Learned estimates of DFT results for possibly hypothetical materials (not calculations):

compound, space group, method, longitudinal sound speed [km/s]
CdUO4, I41/a, ML-DFT-r2SCAN, 4.56
PmSiS3, R-3, ML-r²SCAN+rVV10, 3.99